To the reader: each result here is what a machine-learned model estimates the named functional would give, not a calculation or measurement. Some random noise has been added.

Using ML-estimated HSE06, we find that the interstitial binding energy (relative to the existing neutral cluster and a distant neutral interstitial, positive if bound) for Ge containing the Ag_i defect attached to a dopant-vacancy complex of composition Ga4V is 3.0 eV.
If you need the dopant segregation energy (positive if the dopant prefers the semiconductor interior to every interface site) for substitutional Mg on the Si site at the buried interface of Ru (hcp)-covered SiGe(110) (remark: an idealized interface), ML-estimated r2SCAN gives -1.7 eV.
In the ML-estimated HSE06 description of the first-neighbour pair formed by an empty Zn lattice site and a single B atom replacing Zn in ZnSe, the binding energy (energy released when two neutral defects form a neutral pair) is 2.78 eV.
Applied to Cu(001) in contact with B-ended TiB2(0001) (aluminium diboride structure) across an interface containing Cr at an areal density of 10.1 nm^-2 (remark: not checked against measurements), ML-estimated r2SCAN gives the film-substrate work of separation (including relaxation, with the impurity remaining on the surface where it is more stable) as 3.26 J/m².
For the La3In (relaxed from COD 1538828)/SiGe(110) interface with the H interstitial (remark: an idealized interface), the interface segregation energy (lowest-energy interface site minus semiconductor bulk site) expected from ML-estimated r2SCAN is -1.72 eV.
ML-estimated HSE06 puts the defect-pair binding energy for a defect pair in wurtzite BeO with Au substituting for Be next to Li at an interstitial site (remark: all defects neutral) at about 6.1 eV.
In the case of the first-neighbour pair formed by a single Pt atom replacing Ge and Sn occupying one Si site in SiGe, ordered as zinc blende (the real alloy is random), the neutral complex binding energy from ML-estimated HSE06 is 0.14 eV.
In the ML-estimated HSE06 description of the Y_Ge substitutional defect in the first coordination shell of Nb substituting for Ge in germanium, the neutral-pair binding energy (positive when the pair is more stable than its separate neutral parts) is 2.7 eV.
Modelling the 1NN complex of C on the S sublattice with Sb at a site normally held by S in monolayer WS2 with ML-estimated HSE06, one finds that the neutral-pair binding energy is 1.15 eV.
Modelling substitutional Al at the buried interface of LaGe-covered Si(001) (remark: an idealized interface) with ML-estimated r2SCAN, one finds that the segregation energy (negative when the best interface site is more stable than a site inside the semiconductor) is -0.90 eV.
Method: ML-estimated r2SCAN+rVV10; property: work of separation (relaxed separated slabs minus the joined interface, per unit area, with the impurity on its preferred side); structure: a film of Pd(001) on lithiophosphate-type Li3PO4(010) with 1/4 ML of S at the interface (remark: this method failed a lab check: a work of adhesion's change between two substrates); value: about 0.68 J/m2.
